Values estimated by a neural network for real and hypothetical materials.

At the ML-r2SCANh level, CaBaZr2O6 (space group P4/mmm) (remark: without LO-TO splitting) shows a highest zone-center phonon frequency of 763 cm⁻¹. According to ML-r²SCAN, Hf5O2N5 (space group C2/m) has a resistivity at 300 K of 48 μΩ cm.